Estimated by a model fitted to DFT

P-3m1 Hf2N2S(0001) on I-42d MgGeAs2(100)
functional: surrogate r2SCAN+rVV10
work of separation: 0.93 J/m2

C2/m CoGe(001) on Fm-3m Ac(111)
functional: surrogate r2SCAN+rVV10
work of separation: 3.2 J/m2